monolayer ZrS2 on Rh(111) / ML-r2SCAN+rVV10 with HSE06 band edges (remark: this method failed a lab check) / Ec − EF at the interface: 0.64 eV
amorphous Si69Ni23Zr8 oxide / ML-r2SCAN+rVV10 (remark: a learned potential made the glass) / gravimetric density: 2.83 g/cc
KAu₁₁Ga₂₀ in P4mm, #99 / ML-r2SCAN meta-GGA / average linear thermal expansion coefficient at 300 K: 16.5 ppm/°C
Mg₂Sc₂Te(112̄0) in P6̄, #174 / ML-r2SCAN meta-GGA / E_vac − EF: 3.41 eV